Estimates, from a fitted model

For each compound: ML-estimated enthalpy of formation from the elements [eV/at.]; ML-estimated atomic volume Ω [Å³]
Na5Al3H14 -0.20 11.4
Na7Cl3O2 -1.8 18.9
KRb3Re4O16 -1.9 18.3
Gd-Al compound Gd5Al24 -0.32 19.5
strontium chromium nickel oxide SrCr7Ni3O16 -2.2 10.0
Ce-Mg compound CeMg2 -0.12 28
Fe3B4 (C2/m) -0.28 7.9
CaPN2 -1.2 12.3
MgH8WO8 -1.5 9.8
CaAl (Pm-3m) -0.29 27
Y3HgCl11 -2.2 28
Cs2Cd3O(SeO4)3 -1.3 17.1
Mg2SeO5 (C2/m) -2.1 12.1
SnCl4 (P2/c) -1.1 31
Sc-Mo compound ScMo2 -0.06 18.0
manganese arsenide MnAs4 -0.17 18.6
Pr11B5O24 -3.5 13.8
Ti-Rh compound Ti2Rh17 -0.29 13.9
Co2S3O8 -1.3 13.1
Mo0.78Pt1.22 -0.29 15.0
sodium tin sulfide Na2SnS3 -1.0 25
ordered K0.75Li2.25Sb -0.67 25
BaEr4Mn2Mo3O18 -2.9 12.9
Ba-In compound Ba7In10 -0.52 35